Surrogate-model predictions

Within ML-estimated r²SCAN+rVV10, NaTl-type LiGa (110) on top of tetragonal ZrAl3 (101) is found to have a separation work of 1.9 J m⁻².
Pt(111) on N-ended TaN(0001) (tungsten carbide structure) was studied in ML-estimated r²SCAN+rVV10 (remark: this method has passed no lab check, and failed one on pairs that react), where its ideal work of separation (W_sep) equals 2.4 J m⁻².
Within ML-estimated r²SCAN+rVV10, Pm-3m FeNi3(110) on R-3m HgIn(01-12) is found to have a separation work of 2.8 J m⁻².
cubic Fe (100) on top of fcc Cu (111) was studied in ML-estimated r²SCAN+rVV10, where its separation work equals 3.2 J m⁻².